Formula  Space group  Functional  Remark  Result
amorphous Cu68Zr18Co14  -  ML-r2SCAN meta-GGA  a learned potential made the glass; the modulus is about 15% above a fully relaxed glass's  Young's modulus 98 GPa
Er3Si5 on a GaP (110) substrate  -  ML-r2SCAN meta-GGA  -  interface energy -0.1 J/m²
amorphous silicon tellurium tin oxynitride (Te/(Si+Te+Sn) = 0.45, Sn/(Si+Te+Sn) = 0.06, N/(N+O) = 0.47)  -  ML-r2SCAN with HSE06's shift  a learned potential made the glass; this method failed a lab check  estimated Tauc gap 2.8 eV
Fm-3m Ca(110) on F-43m GaP(110)  -  ML-r2SCAN+rVV10 with HSE06 band edges  this method failed a lab check  electron barrier 1.1 eV
ML h-BN supported on V (100)  -  ML-r2SCAN+rVV10 with HSE06 band edges  this method failed a lab check  electron barrier 2.0 eV
Fm-3m RbF(100) on Pnma Sb2Se3(101), fit 2  -  ML-r2SCAN+rVV10 with HSE06 band edges  -  valence offset (film less substrate) -1.9 eV
Ag2Rh2NpS6  No. 12  ML-r2SCAN meta-GGA  -  mean electron mass 1.4 m_e
MnNb2O6(2 0 1) surface  No. 136  ML-r2SCAN meta-GGA  -  ionization energy 5.7 eV